# Properties predicted by machine learning (not simulated directly)

| crystal | symmetry | theory | result |
|---|---|---|---|
| Cu₆La₃Te₃As₁₆ | Immm, no. 71 | ML-r2SCAN | predicted band gap Eg 0.0 eV |
| ScAuO₃ | Cmmm, no. 65 | ML-r2SCAN | effective mass of electrons 1.7 m_0 |